formula; symmetry; functional; bulk modulus [GPa]
Ag4IrS2O2; P2/c; ML-r2SCAN meta-GGA; 65
monoclinic Cs2CuVO5; P2_1/m, monoclinic; ML-r²SCAN+U; 24.9
rhombohedral Zr3Ta3Ti9Tl; R3m, rhombohedral; ML-r2SCAN meta-GGA; 119
rhombohedral MnCu3Ge; R3m, rhombohedral; ML-r2SCAN meta-GGA; 126
rhombohedral EuY(VO4)2; R-3, rhombohedral; ML-r2SCAN meta-GGA; 86
orthorhombic Mo3FeSi4; Imm2, orthorhombic; ML-r2SCAN meta-GGA; 220
rhombohedral Ba3AgUS6; R-3c, rhombohedral; ML-r²SCAN+rVV10; 49.0
orthorhombic ZrCr6Ga6; Immm, orthorhombic; ML-r2SCAN meta-GGA; 97